glassy Si₀.₉₆Al₀.₀₄O₁.₆₄N₀.₂₂; an ML model of a learned potential; ρ_mass: 2.34 g/cm^3
glassy Te₆₁Ge₃₃Sb₆; an ML model of a learned potential; ρ_mass: 5.54 g/cm^3
glassy Al₂O₃-La₂O₃-Ta₂O₅-SiO₂ (molar ratio 57.9:21.5:7.5:13.1); an ML model of a learned potential; ρ_mass: 4.37 g/cm^3
amorphous Si61Te39; an ML model of a learned potential; ρ_mass: 3.96 g/cm^3
glassy S₇₃Se₁₀Ge₉Ga₈; an ML model of a learned potential; ρ_mass: 2.56 g/cm^3
glassy Se₅₆S₂₄Ge₁₂Si₈; an ML model of a learned potential; ρ_mass: 3.26 g/cm^3
amorphous S73La14Gd13 oxynitride with 14% N; an ML model of a learned potential; ρ_mass: 3.74 g/cm^3
amorphous Ge28Si12S60; an ML model of a learned potential; ρ_mass: 2.63 g/cm^3
glassy SiO₂-SrO-MgO (molar ratio 65:19:16); an ML model of a learned potential; ρ_mass: 2.83 g/cm^3
amorphous Se84Y10Al6 oxide; an ML model of a learned potential; ρ_mass: 3.73 g/cm^3
amorphous Si59Al35Mg6 oxide; an ML model of a learned potential; ρ_mass: 2.40 g/cm^3
glassy Si₀.₇₉Al₀.₂₁O₁.₄₃N₀.₃₁; an ML model of a learned potential; ρ_mass: 2.48 g/cm^3
amorphous La61Sb39 oxynitride with 13% N; an ML model of a learned potential; ρ_mass: 5.58 g/cm^3
glassy Al₂O₃-SiO₂-Ta₂O₅ (molar ratio 32.6:58.2:9.2); an ML model of a learned potential; ρ_mass: 3.20 g/cm^3
glassy Ga₄₂Se₂₄Te₂₁Ge₁₃; an ML model of a learned potential; ρ_mass: 4.88 g/cm^3
amorphous Te80Mg20 oxide; an ML model of a learned potential; ρ_mass: 4.54 g/cm^3